These calculated values have been blurred a little, so none is exact

1. monoclinic hafnium dioxide in #14, N_O–N_O pair: approximate HSE (remark: N_O–N_O(+6) may not be converged) Eb ((N_O-N_O)⁶⁺ from N_O²⁺ + N_O⁴⁺, energy released on pairing) 1.52 eV
2. alpha-aluminium oxide, Mg_Al–Ge_Al pair: approximate HSE (+/0) donor level above the valence band 0.38 eV
3. InGaZnO4 in P2/m, Al on Ga's site next to a vacancy of In, an ordered alloy: approximate HSE (remark: Al_Ga–v_In(-2) can rearrange into a lower defect; Al_Ga–v_In can rearrange into a lower defect) Eb ((Al_Ga-V_In)²⁻ from Al_Ga⁰ + V_In²⁻, energy released on pairing) -0.27 eV
4. diamond cubic Si in Fd-3m, Al on Si's site next to Pt on Si's site: approximate HSE (+/0) donor level below the conduction band 0.74 eV